## Sn in I4/mmm, dilute As solute
ML-DFT (r2SCAN) results
solution energy relative to the elemental solute: 0.28 eV

## Nb3Si in Pm-3n, (310) surface
ML-DFT (r2SCAN) results
surface formation energy: 2.24 J/m^2

## Gd₆Cs₂N₂Te₇ in C2/m
ML-r2SCAN+rVV10 results
effective mass of holes: 0.68 m0

## Y₂Mg₃P₄ (yttrium magnesium phosphide) in P6̄m2, Mg and Y on each other's sites, charge: 0
ML-r2SCAN+rVV10 results
close anti-site pair energy: 1.50 eV

## Ti₈Bi₃Pd₅O₁₃ (titanium bismuth palladium oxide) in P3̄1m
ML-hybrid DFT (HSE06) results
estimated band gap Eg: 0.00 eV

## a-Si₀.₉Hf₀.₁O₂/InP
ML-r2SCAN with hybrid band edges results
remark: a learned potential made the glass; this method failed a lab check
conduction-band edge of Si₀.₉Hf₀.₁O₂ above that of InP: 4.41 eV

## CaMg3Zn4Te8 in P2
ML-r2SCAN and r2SCAN+rVV10 results
high-frequency dielectric constant: 6.10

## two-layer Sb₂Te₂S
ML-r2SCAN+rVV10 results
remark: this method failed a lab check
work of separation: 0.308 J/m^2

## film of CuPd(110) on CaZrO₃(001) (orthorhombic perovskite structure)
ML-r2SCAN+rVV10 results
remark: this method failed a lab check
work of separation: 1.31 J/m^2

## RbBa(CO3)2 in C2/c, (001) surface
ML-DFT (r2SCAN) results
work function: 5.54 eV

## Ni₁₁Ge₂Te₄ in P4mm
ML-r2SCAN+rVV10 results
estimated band gap Eg: 0.00 eV

## MnAl4Zn15Cu3 in P-6m2, (10-11) surface
ML-RPBE results
*OH adsorption energy ΔE from RPBE: -0.52 eV

## NiGaCr₄Te₈ (nickel gallium chromium telluride) in F4̄3m
ML-DFT (r2SCAN) results
remark: without LO-TO splitting
highest phonon wavenumber at q = 0 (without LO–TO splitting): 251 cm⁻¹

## TiPdPb in P-4m2, temperature: 300
ML-DFT (r2SCAN) results
mean κ_lat at 300 K with no phonon–isotope scattering (r2SCAN phonon BTE): 6.3 W m⁻¹ K⁻¹

## Ta₅Ga₇Ag₄Ge₆ (tantalum gallium silver germanide) in Pmn2₁
ML-DFT (r2SCAN) results
plasma energy: 2.84 eV

## interface between TaPd₃ and diamond(001)
ML-r2SCAN with HSE06 band edges results
remark: this method failed a lab check
Schottky barrier to the conduction band: 4.20 eV